Machine-learning estimates, not calculations

tetragonal WSi2 (101) on tetragonal ZrSiSe (001) was studied in surrogate r2SCAN+rVV10, where its work of separation equals 0.5 J/m².
Pb (111)/Mo-terminated Mo2B (001) (CuAl2 type) was studied in surrogate r2SCAN+rVV10 (remark: this method has passed no lab check, and failed one on pairs that react), where its work of separation equals 2.5 J/m².
Within surrogate r2SCAN+rVV10, antiperovskite Ti3InN (111) on C15 PrMg2 (111) is found to have a work of separation of 2.6 J/m².
Within surrogate r2SCAN+rVV10, fluorite-type PtIn2 (110) on tetragonal ZnSiAs2 (110) (remark: this method failed a lab check: work of separation) is found to have a work of separation of 1.2 J/m².
fcc Pt (110) on pyrite-type CuS2 (100) was studied in surrogate r2SCAN+rVV10, where its work of separation equals 2.2 J/m².
cubic LaTe (100) on cubic FeSi (110) was studied in surrogate r2SCAN+rVV10 (remark: this method failed a lab check: work of separation), where its work of separation equals 2 J/m².
Within surrogate r2SCAN+rVV10, monoclinic Ni3Sn4 (100) on monoclinic In2Ge2O7 (110) (remark: this method failed a lab check: work of separation) is found to have a work of separation of 1.4 J/m².
hexagonal AlN (0001)B on rhombohedral NiCl2 (0001) was studied in surrogate r2SCAN+rVV10, where its work of separation equals 0.5 J/m².
Within surrogate r2SCAN+rVV10, δ-NbN (100) on cubic PbSe (100) (remark: this method failed a lab check: work of separation) is found to have a work of separation of 1.1 J/m².
CsCl-type TbZn (111) on rhombohedral YOF (0001) was studied in surrogate r2SCAN+rVV10 (remark: this method failed a lab check: work of separation), where its work of separation equals 0.8 J/m².
cubic TiN (100) on cubic ScAl3 (111) was studied in surrogate r2SCAN+rVV10, where its work of separation equals 1.6 J/m².
Within surrogate r2SCAN+rVV10, B2 ErMg (111) on tetragonal Y2BiO2 (001) is found to have a work of separation of 2.5 J/m².